1. Ca2ZrTiSi2O10 in No. 2, Li substitutional on Ca, in the growth limit that most favours this defect: ML-r2SCAN with HSE06 band edges (remark: further charges may be stable) E_form (EF at midgap) 0.72 eV
2. C12H16N3O2 in C2/c, C vacancy, in the growth that favours it most: ML-r2SCAN with HSE06 band edges (remark: further charges may be stable) E_form (EF at midgap) 0.51 eV
3. Sr2CoTaO6 in No. 225, interstitial H, in the growth limit that most favours this defect: ML-r2SCAN with HSE06 band edges (remark: further charges may be stable) E_form (EF at midgap) 0.98 eV
4. Ga3BP4 in No. 15, interstitial P, in the growth limit that most favours this defect: ML-r2SCAN with HSE06 band edges (remark: further charges may be stable) E_form (EF at midgap) 3.33 eV
5. Cu2CdGe3S8 in No. 1, antisite Cu on the Ge sublattice, in the growth limit that most favours this defect: ML-r2SCAN with HSE06 band edges (remark: further charges may be stable) E_form (EF at midgap) 1.19 eV
6. Ga4SiO8 in No. 12, interstitial Si, in the growth limit that most favours this defect: ML-r2SCAN with HSE06 band edges (remark: further charges may be stable) E_form (EF at midgap) 1.63 eV
7. GaTi2V2Se8 in No. 44, N substitutional on Se, in the growth limit that most favours this defect: ML-r2SCAN with HSE06 band edges (remark: further charges may be stable) E_form (EF at midgap) 1.72 eV
8. RhGaTeO6 in No. 149, Te vacancy, in the growth limit that most favours this defect: ML-r2SCAN with HSE06 band edges (remark: further charges may be stable) E_form (EF at midgap) 7.09 eV